Output of a DFT surrogate for real and hypothetical materials (not calculations)

Crystal & Symmetry & Theory & Elastic constant (C13) [GPa] \\
\hline
SrSnTeSe & Pmm2 & ML-r²SCAN+rVV10 & 28 \\
ZrGa₄V₂O₁₀ & P1, triclinic & ML-r²SCAN+U & 126 \\
LaCu₂ & Imma, orthorhombic & ML-r²SCAN & 59 \\
GdReB4 & Pbam & ML-r²SCAN & 114 \\
SrIrF₆ & R3̄, rhombohedral & ML-r²SCAN & 17 \\
FeIn2O & P4/nmm & ML-r²SCAN & 43 \\
MnCd₂GeBi₄O₁₂ & I4/mmm, tetragonal & ML-r²SCAN & 73 \\
TiTaO3F3 & R3 & ML-r²SCAN & 27 \\
AlTl₂CuCN₄ & P6₃mc, hexagonal & ML-r²SCAN+rVV10 & 32 \\
Hf₂Fe₄In₂N & I4/mmm, tetragonal & ML-r²SCAN & 98 \\
La6In4Ag2RuSe18 & P-1 & ML-r²SCAN+rVV10 & 38 \\
Hg₂SbO₂ & I4/mmm, tetragonal & ML-r²SCAN & 23 \\
PdSnS₄ & P2/m, monoclinic & ML-r²SCAN+rVV10 & 16 \\
SrNbAg₂Ni & I4̄m2, tetragonal & ML-r²SCAN & 61 \\
Mg2Mn3O8 & C2/m & ML-r²SCAN+U & 107 \\
SrY2In3GePt2 & Pmmn & ML-r²SCAN & 57 \\